Surrogate-model predictions

Crystal  Case  Theory  Pair binding energy for a Fermi level at the conduction band's bottom [eV]
anatase TiO2  complex of Lu replacing a Ti atom and N replacing an O atom  ML-predicted HSE06  -0.41